Values estimated by a neural network (not first-principles results).

* cubic MgAg(110) on top of cubic PrMg(110): ML-r²SCAN+rVV10 (remark: this method failed a lab check) work of separation 1.95 J/m2
* hexagonal Cd(0001) on top of trigonal V₆C₅(0001): ML-r²SCAN+rVV10 (remark: this method failed a lab check) work of separation 2.21 J/m2
* hexagonal TaSi₂(101̄0) on top of cubic MgAl₂O₄(110): ML-r²SCAN+rVV10 (remark: this method failed a lab check) work of separation 1.92 J/m2
* I4/mcm Ni2B(101) on R-3m Sb(0001): ML-r²SCAN+rVV10 (remark: this method failed a lab check) work of separation 2.07 J/m2
* P4/nmm BiOF(001) on C2/c Ba2ZnO3(001): ML-r²SCAN+rVV10 (remark: this method failed a lab check) work of separation 0.85 J/m2
* P61 In2Se3(10-10) on R-3c GaBO3(10-14): ML-r²SCAN+rVV10 (remark: this method failed a lab check) work of separation 0.47 J/m2
* hexagonal Cd(101̄0) on top of orthorhombic LaRhO₃(110): ML-r²SCAN+rVV10 (remark: this method failed a lab check) work of separation 1.82 J/m2
* Aea2 Si2CN4(100) on R-3m NaScO2(10-11): ML-r²SCAN+rVV10 (remark: this method failed a lab check) work of separation 1.49 J/m2
* hexagonal RhTe(101̄1) on top of rhombohedral Sr₂NBr(0001): ML-r²SCAN+rVV10 (remark: this method failed a lab check) work of separation 0.41 J/m2
* cubic TmTl(100) on top of orthorhombic Ba₂ZnBi₂(010): ML-r²SCAN+rVV10 (remark: this method failed a lab check) work of separation 1.22 J/m2
* TiSi₂(111) (Fddd) on top of tetragonal TiAl₃(112): ML-r²SCAN+rVV10 (remark: this method failed a lab check) work of separation 2.59 J/m2
* hexagonal Co(0001) on top of tetragonal BiOCl(001): ML-r²SCAN+rVV10 (remark: this method failed a lab check) work of separation 0.52 J/m2
* cubic TmAu(111) on top of trigonal Ge₂As₂Te₅(0001): ML-r²SCAN+rVV10 (remark: this method failed a lab check) work of separation 2.16 J/m2
* P21 HfZrO4(10-2) [ferroelectric hafnia (210)] on Pa-3 FeS2(100): ML-r²SCAN+rVV10 (remark: this method failed a lab check) work of separation 1.13 J/m2
* cubic PtAl(100) on top of monoclinic BiSe₂(101̄): ML-r²SCAN+rVV10 (remark: this method failed a lab check) work of separation 1.32 J/m2
* monoclinic BiO₂(111) on top of monoclinic Zn₂V₂O₇(021): ML-r²SCAN+rVV10 (remark: this method failed a lab check) work of separation 1.10 J/m2